interface of In0.25Ga0.75As0.1875Sb0.8125 with InAs grown on InP(110) by ML-HSE06 + SOC (remark: this method failed a lab check) => electron barrier from the first layer into the second -0.65 eV
interface of GaAs with MgS0.8125Se0.1875 grown on GaAs0.75Sb0.25(001) by ML-HSE06 + SOC (remark: this method failed a lab check) => electron barrier from the first layer into the second 0.67 eV
interface of In0.4375Ga0.5625As0.0625P0.9375 with Al0.75Ga0.25As0.875Sb0.125 grown on GaAs(001) by ML-HSE06 + SOC (remark: this method failed a lab check) => electron barrier from the first layer into the second 0.04 eV
interface of Al0.5Ga0.5P with Al0.5625Ga0.4375As0.6875P0.3125 grown on GaP(001) by ML-HSE06 + SOC (remark: this method failed a lab check) => electron barrier from the first layer into the second -0.01 eV
interface of Al0.375Ga0.625As with In0.0625Al0.5Ga0.4375As grown on GaAs(001) by ML-HSE06 + SOC (remark: this method failed a lab check) => electron barrier from the first layer into the second 0.04 eV
interface of GaAs0.125P0.875 with Al0.125Ga0.875As grown on GaP(001) by ML-HSE06 + SOC (remark: this method failed a lab check) => electron barrier from the first layer into the second -0.08 eV
interface of GaAs with In0.25Al0.75Sb grown on In0.482Al0.518As(001) by ML-HSE06 + SOC (remark: this method failed a lab check) => electron barrier from the first layer into the second 0.57 eV
Zn0.25Cd0.75Te/CdS0.1875Se0.0625Te0.75 on In0.5Ga0.5Sb(110) by ML-HSE06 + SOC (remark: this method failed a lab check) => electron barrier from the first layer into the second -0.41 eV